Predictions of a model fitted to DFT for possibly hypothetical materials

With ML-DFT (r2SCAN), we obtain for Zr6PdSi2 in P-62m a N(E_F) of 0.94 per eV per atom. Calculations on AlRh4Sc3 in R-3m, no. 166 with ML-DFT (r2SCAN) yield a N(E_F) of 0.150 per eV per atom. Calculations on Au9PdNi2Mn4La3 in Cmmm, no. 65 with ML-DFT (r2SCAN) yield a N(E_F) of 0.441 per eV per atom. Calculations on P3Mn in I4/mmm with ML-DFT (r2SCAN) yield a N(E_F) of 0.279 per eV per atom. Calculations on GaMn2Si in Cmcm, no. 63 with ML-DFT (r2SCAN) yield a N(E_F) of 0.373 per eV per atom. With ML-r²SCAN+rVV10, we obtain for Bi9Te in R3m, no. 160 a N(E_F) of 0.228 per eV per atom. Calculations on AuPdBaSi2 in I4mm, no. 107 with ML-DFT (r2SCAN) yield a N(E_F) of 0.439 per eV per atom. Calculations on Zn2GaCa3 in Pnma, no. 62 with ML-DFT (r2SCAN) yield a N(E_F) of 0.583 per eV per atom. Calculations on Au2Ag9Y in P4/mmm, no. 123 with ML-DFT (r2SCAN) yield a N(E_F) of 0.301 per eV per atom. Calculations on Zn3Pd12Nb in P4/mmm, no. 123 with ML-DFT (r2SCAN) yield a N(E_F) of 0.80 per eV per atom. Calculations on Ba4Eu2ReSbO12 in I4mm with ML-DFT (r2SCAN) yield a N(E_F) of 0.468 per eV per atom. With ML-DFT (r2SCAN), we obtain for Ni12K2As7 in P-6, no. 174 a N(E_F) of 0.644 per eV per atom. Calculations on Pt4PdLa7 in Cm, no. 8 with ML-DFT (r2SCAN) yield a N(E_F) of 0.81 per eV per atom. Calculations on InCu14Si in Amm2, no. 38 with ML-DFT (r2SCAN) yield a N(E_F) of 0.289 per eV per atom. Calculations on Al3Ga4Co2 in P3m1, no. 156 with ML-DFT (r2SCAN) yield a N(E_F) of 0.222 per eV per atom. With ML-DFT (r2SCAN), we obtain for GaSn2Pd5 in Pbam, no. 55 a N(E_F) of 0.384 per eV per atom. Calculations on Y3Hf3CoTe12Os6 in P-6m2 with ML-DFT (r2SCAN) yield a N(E_F) of 0.325 per eV per atom. Calculations on Cu2Pt2Y in I4/mmm, no. 139 with ML-DFT (r2SCAN) yield a N(E_F) of 0.355 per eV per atom. With ML-DFT (r2SCAN), we obtain for ZnGa2Pt5 in Cmmm, no. 65 a N(E_F) of 0.146 per eV per atom. Calculations on GaHg2Ti in P4/mmm, no. 123 with ML-DFT (r2SCAN) yield a N(E_F) of 0.510 per eV per atom. With ML-DFT (r2SCAN), we obtain for GaCuPtRu in F-43m, no. 216 a N(E_F) of 0.80 per eV per atom. Calculations on Li5Mn2Ni5Rh12 in P-1 with ML-DFT (r2SCAN) yield a N(E_F) of 0.83 per eV per atom. With ML-r²SCAN+rVV10, we obtain for Co3LiS4F2 in P-3m1, no. 164 a N(E_F) of 0.335 per eV per atom. Calculations on CuPt14Mg in Amm2, no. 38 with ML-DFT (r2SCAN) yield a N(E_F) of 1.22 per eV per atom.